MnAu2In4 (space group P4/mmm)
functional: ML-DFT-r2SCAN
shear modulus G: 26.0 GPa

Nb2Sr3As2O13 (space group I-4m2)
functional: ML-DFT-r2SCAN
valence-band hole effective mass: 4.9 mₑ

ordered PdSn0.25Ge0.75 (space group Pm)
functional: ML-DFT-r2SCAN
plasma energy: 5.07 eV

CaZrO3–Ba0.5Sr0.5Hf0.25Ti0.75O3 heterointerface, (001) orientation, at the in-plane lattice constant of SrHfO3
functional: an ML model of a dielectric-dependent hybrid + spin-orbit coupling
remark: this method failed a lab check
Ev(CaZrO3) - Ev(Ba0.5Sr0.5Hf0.25Ti0.75O3): -0.69 eV

HfCa2O4(111) slab (space group Pbam)
functional: ML-DFT-r2SCAN
γ_surf: 1.20 J m-2

ordered Zr0.75Ti0.25O2 (space group I-42m), F at the O position
functional: ML-r2SCAN with HSE06 band edges
remark: further charges may be stable
donor level (0/+) above Ev: 4.19 eV

amorphous Fe35Ti65
functional: ML-DFT-r2SCAN
remark: a learned potential made the glass
mass density ρm: 5.53 g/cm^3

ScSbSe3 (space group Fdd2), Se vacancy, in the growth that favours it most
functional: ML-r2SCAN+rVV10 with HSE06 band edges
remark: further charges may be stable
defect formation enthalpy with the Fermi energy at midgap: 1.83 eV